Approximate values from a learned model for known or invented materials (not calculations):

compound & symmetry & system & functional & result \\
\hline
KY$_{3}$Cr$_{2}$O$_{14}$Ag$_{6}$ & R$\bar{3}$m & - & ML-r2SCAN & birefringence magnitude 0.037 \\
Bi$_{2}$Ti$_{3}$P$_{6}$O$_{24}$ & Cmmm & - & ML-r2SCAN and HSE06 & ε$_{0}$ − ε$_{∞}$ 15.1 \\
GaLiF$_{4}$ & P$\bar{1}$ & at 300 kelvin & ML-r2SCAN+rVV10 & anharmonic linewidth/frequency (heat-capacity-weighted, %) 3.70 \\
CaBeSe2O8 & I-4m2 & - & ML-r2SCAN & energy offset between the first and second valence bands 0.015 eV \\